Approximate values: calculated results with some random noise added.

The entry for diffusion of the S<sub>O</sub>-V<sub>O</sub> complex in tetragonal GeO<sub>2</sub> (No. 136, rutile, neutral) records the approximate hybrid DFT (HSE06) migration barrier (in all three dimensions) as about 4.5 eV.
Method: approximate r2SCAN+rVV10 with HSE06 band edges; property: electron barrier from the lower sheet into the upper; structure: HfSSe on HfS2; value: -0.1 eV.
The approximate r2SCAN+rVV10 with HSE06 band edges conduction offset (film less substrate) for a film of CdSiAs<sub>2</sub> (110) (I-42d) on Cs<sub>2</sub>P<sub>3</sub> (001) (Fmmm) is -0.74 eV.
The short answer is that the approximate hybrid DFT (HSE06) partition energy (inside In0.5Ga0.5As less inside InP) for interfacial Mg occupying Ga or In lattice sites in the In<sub>0.5</sub>Ga<sub>0.5</sub>As/InP(001) heterostructure (impurity sheet density 1.43×10¹⁴ cm⁻²) is about -0.27 eV.
Based on approximate DFT (r2SCAN), the transition level above valence band (+2/+1) for the Be<sub>i</sub>-Sc<sub>Ga</sub> associate in GaN (remark: at or just beyond a band edge in HSE06) is estimated at 2.8 eV.
With approximate hybrid DFT (HSE06), the transition level below conduction band (-1/-2) for a vacancy of Si next to interstitial Li in alpha-quartz SiO2 (P3221) (remark: the host may rearrange around v_Si–Li_i(-1)) is about 3.5 eV.
Applied to ZrO<sub>2</sub> with a largely disordered SrTa metal gate, with 7 O/nm² at the interface (remark: a learned potential made the glass), approximate DFT (r2SCAN) gives the unrelaxed work of separation as 3.29 J/m².
The top of the highest hop in which the guest moves for diffusion of the Sb<sub>Si</sub>-V<sub>Si</sub> complex in cubic SiC (No. 216, 3C, neutral, unpaired electrons: 1), according to approximate hybrid DFT (HSE06), is 4.2 eV.
Approximate r2SCAN (VASP, unrelaxed, k points: 4) segregation energy from the bulk for P_Si at the a-Ti<sub>0.62</sub>(Si,Ge)0.38/Si<sub>0.5</sub>Ge<sub>0.5</sub> contact (sample 1, plane 4, site 1, neighbours: 2 Ge, 2 Si): -0.53 eV.
